Surrogate-model predictions

An interstitial C atom in the first coordination shell of S on the N sublattice in β-Si3N4 was studied in ML-HSE06 (remark: shallow levels aren't counted), where its ε(-1/-3) measured down from the conduction band edge equals 0.2 eV.
Fe on B's site next to Mo on B's site in BN (F-43m) was studied in ML-predicted HSE06 (remark: shallow levels aren't counted), where its CBM-referenced depth of ε(+2/+1) equals 3.75 eV.
A vacancy of C next to interstitial Fe in diamond was studied in surrogate HSE06 (remark: shallow levels aren't counted), where its transition level below conduction band (0/-1) equals 2.26 eV.
A vanadium interstitial defect complexed with a Mo dopant on a Ga site in monoclinic Ga2O3 was studied in ML-estimated HSE06 (remark: shallow levels aren't counted), where its (3+/2+) level's depth below the conduction band minimum equals 2.03 eV.